Note: every value here is a machine-learned estimate of the named method's result; none was calculated or measured. Some random noise has been added.

Modelling aluminum at a site normally held by Si at the Pd2Ge/Si(111) interface (remark: an idealized interface) with surrogate DFT-r2SCAN, one finds that the interfacial dopant segregation energy is -1.4 eV.
The surrogate DFT-r2SCAN number for the segregation energy (final minus initial energy as the dopant leaves the semiconductor interior for the best interface site) of the a-SiO2/SiGe3(001) heterointerface hosting one beryllium atom in place of a host Si atom (remark: an idealized interface; a learned potential made the glass) is -0.59 eV.
Going by surrogate DFT-r2SCAN, the dopant segregation energy (positive if the dopant prefers the semiconductor interior to every interface site) for an interface between LaCu2 (relaxed from COD 1524225) and Si(100) containing interstitial nitrogen (remark: an idealized interface) should be about -2.05 eV.
Applied to the antimony-on-Si substitution sitting between the Sc3RuC4 (relaxed from COD 4302610) film and the Si(110) surface (remark: an idealized interface), surrogate DFT-r2SCAN gives the solute segregation energy (energy with the dopant at its preferred interface site less that with it in the semiconductor) as about -1.5 eV.
In the surrogate DFT-r2SCAN description of PtGe (MnP type) on Si(111) with the sulfur interstitial at the interface (remark: an idealized interface), the interfacial segregation energy (energy at the preferred interface site, taking the semiconductor interior as zero) is about -1.8 eV.
If surrogate DFT-r2SCAN is used for the Ag3Sb/Si(111) heterointerface hosting one nitrogen atom in an interstitial position (remark: an idealized interface), the resulting segregation energy (best interface site versus semiconductor bulk, negative values favour pile-up) is about -1.52 eV.
At the surrogate DFT-r2SCAN level, the interface segregation energy for the S_i defect at the junction of ScIr and Si(110) (remark: an idealized interface) is -3.5 eV.
For carbon at an interstitial site at the interface of Si(100) with an overlayer of a-Al0.6Ti0.4O1.7 (remark: an idealized interface; a learned potential made the glass), the segregation energy (energy change on moving the dopant from inside the semiconductor to its most stable interface site) expected from surrogate DFT-r2SCAN is -1.1 eV.
The segregation energy (best interface site versus semiconductor bulk, negative values favour pile-up) that surrogate DFT-r2SCAN assigns to a single tantalum interstitial located at the Ge(100)/a-La0.6Al0.4O1.5 boundary (remark: an idealized interface; a learned potential made the glass) is about -6.81 eV.
The table lists the surrogate DFT-r2SCAN best-site segregation energy for the a-Mg0.8Al0.2O1.1/Si(100) interface with a single vanadium interstitial (remark: an idealized interface; a learned potential made the glass) as 0.7 eV.
The surrogate DFT-r2SCAN interface segregation energy (lowest-energy interface site minus semiconductor bulk site) for hydrogen at an interstitial site at the Hf/Ge(110) interface (remark: an idealized interface) is -1.6 eV.
Using surrogate DFT-r2SCAN, we find that the best-site segregation energy (interface minus semiconductor interior) for an interface between Y2Au and SiGe(100) containing an extra platinum atom between lattice sites (remark: an idealized interface) is about -3.1 eV.
The surrogate DFT-r2SCAN prediction for the segregation energy (minimum dopant energy over interface sites minus its energy within the semiconductor) of one selenium atom in place of a host Ge atom in the interfacial region of Ir2Si/Ge(100) (remark: an idealized interface) is about -1.8 eV.
Note on gold at an interstitial site at the interface of IrO2 on Si(111) (remark: an idealized interface): segregation energy (minimum dopant energy over interface sites minus its energy within the semiconductor) with surrogate DFT-r2SCAN is -3.21 eV.
The value we adopt for the surrogate DFT-r2SCAN segregation energy (negative when the best interface site is more stable than a site inside the semiconductor) of an interface between Cu3Se2 and Si(110) containing a single zinc atom replacing Si (remark: an idealized interface) is -1.63 eV.
